Ti2Rh3Cu (P-3m1, #164), neutral Cu vacancy (VCu), Cu-rich
functional: ML-r2SCAN
defect formation energy: 1.1 eV

Rb2MoS4 (Pnma), neutral S vacancy, S-rich
functional: ML-r2SCAN
defect formation energy: 2.7 eV

TiAl (Pm-3m, #221), neutral Al vacancy (VAl), Al-rich
functional: ML-r2SCAN
defect formation energy: 2.2 eV

LiGaGe2N4 (I-4, #82), neutral N vacancy (VN), N-rich
functional: ML-r2SCAN
defect formation energy: 3.2 eV

Sr3ZrSe5 (Pmma), neutral Zr vacancy, Zr-rich
functional: ML-r2SCAN+rVV10
defect formation energy: 6.8 eV

V4C2SbS (P-6m2, #187), neutral S vacancy (Vac(S)), S-rich
functional: ML-r2SCAN
defect formation energy: 2.5 eV

Sr2CaSb2 (P-3m1, #164), neutral Sb vacancy (VSb), Sb-rich
functional: ML-r2SCAN+rVV10
defect formation energy: 3.6 eV

Y2InMn (P63/mmc, #194), neutral In vacancy (VIn), In-rich
functional: ML-r2SCAN
defect formation energy: 2.3 eV

RhMgPd (P-62m, #189), neutral Pd vacancy (VPd), Pd-rich
functional: ML-r2SCAN
defect formation energy: 1.3 eV

SrMg4VO7 (P-1, #2), neutral Mg vacancy (Vac(Mg)), Mg-rich
functional: ML-r2SCAN+U
defect formation energy: 4.3 eV

Sr12Ca4BrAs3Te10 (R3m), neutral Te vacancy, Te-rich
functional: ML-r2SCAN+rVV10
defect formation energy: 4.7 eV

Hf2Sc3Mn18Ge19 (Pmn21), neutral Ge vacancy, Ge-rich
functional: ML-r2SCAN
defect formation energy: 1.3 eV